# Estimates from a network trained on simulations (not simulated directly)

When palladium disulfide (001) (Pbca) with a chromium dioxide (100) (P4<sub>2</sub>/mnm) overlayer is calculated with ML-r²SCAN+rVV10 with HSE06 band edges (remark: this method failed a lab check), the Φ<sub>Bn</sub> is 0.74 eV.

When P63/mmc NbSe2(0001) on R-3m NaYS2(10-14) is calculated with ML-r²SCAN+rVV10 with HSE06 band edges (remark: this method failed a lab check), the Φ<sub>Bn</sub> is 2.69 eV.

We ran ML-r²SCAN+rVV10 with HSE06 band edges on Fm-3m NbN(100) on R-3c RhF3(11-20) (remark: this method failed a lab check) and found that its Φ<sub>Bn</sub> is 1.36 eV.

We ran ML-r²SCAN+rVV10 with HSE06 band edges on Pm-3n Nb3Au(100) on P-3m1 SrMg2As2(0001) (remark: this method failed a lab check) and found that its Φ<sub>Bn</sub> is 0.56 eV.